These calculated values have been blurred a little, so none is exact.

Checked the approximate r2SCAN+rVV10 with HSE06 band edges VBO (SiH relative to In2Se3-tet) for a bilayer with In2Se3-tet on top of SiH (remark: this method failed a lab check: barrier for holes) and got 0.02 eV.
For P on Ge's site next to interstitial O in diamond-cubic Ge (Fd-3m), the binding energy of the complex (positive means attraction) for neutral pair from neutral constituents expected from approximate hybrid DFT (HSE06) is about 0.33 eV.
Modelling F migration by the vacancy mechanism in TaN (P-6m2, WC-type, on N's site, paired with a vacancy of N) with approximate DFT (r2SCAN), one finds that the three-dimensional diffusion barrier (upper limit) is 6.2 eV.
The approximate DFT (r2SCAN) functional places the lowest energy found relative to the nearest-neighbour configuration for defects 4.23 Å apart in charge state -3 for the C_O-La_Zr complex in ordered Hf0.5Zr0.5O2 (Pc, modeled as an ordered alloy) at about -0.54 eV.
The entry for vacancy-mediated P diffusion on the Si sublattice in SiC (P63mc, 4H, q = +1) (remark: The program warned of excitonic_instability at the lowest form or on the highest hop, so an electronic state may not be the lowest; At the highest saddle the closed shell isn't the lowest electronic state; If the spin changes on the way, to 2 unpaired electrons, the barrier in r2SCAN could be as low as 5.53 eV; If the spin changes on the way, to 2 unpaired electrons, the barrier in HSE06 could be as low as 6.24 eV) records the approximate DFT (r2SCAN) Em in the (0 0 1) plane as about 5.6 eV.
In this work, the energy of an interstitial in bulk Si0.5Ge0.5 relative to the main interface site for O_i at the Si0.5Ge0.5/Si(111) heterointerface (2D concentration of 1.95×10¹⁴ atoms per cm²) (remark: the alloy is an ordered stand-in) at the approximate DFT (r2SCAN) level is -0.04 eV.
The predicted n-SBH change for B for Ge in plane 3 (site 3, with 2 Ge and 2 Si as neighbours) at a contact of amorphous Ti0.50(Si,Ge)0.50 on Si0.5Ge0.5, sample 3, using approximate r2SCAN (VASP, relaxed), is 0.25 eV.
If approximate hybrid DFT (HSE06) is used for the Al_Zr-Ta_Hf complex in ordered Hf0.5Zr0.5O2 (Pc, modeled as an ordered alloy), the resulting transition level ε(0/+1) measured down from the CBM is 4.45 eV.
For Ti on Hf's site next to a vacancy of Hf in HfSiO4 (I41/amd), approximate hybrid DFT (HSE06) gives the binding energy of the complex (positive means attraction) for neutral pair from neutral constituents as about 0.3 eV.
Within approximate HSE06 + spin-orbit coupling, the CBO (In0.75Ga0.25P relative to Cd0.9375Mg0.0625S) for the Mg0.0625Cd0.9375S/Ga0.25In0.75P heterojunction grown on Cd0.9375Mg0.0625S(110) (remark: this method failed a lab check: barrier for electrons) comes to about 0.40 eV.
Turning to the As_Si-Cl_C complex in 4H-SiC (P63mc) (remark: As_Si–Cl_C(+4) may not be converged), the approximate hybrid DFT (HSE06) transition level ε(+3/+4) measured down from the CBM amounts to about 3.52 eV.
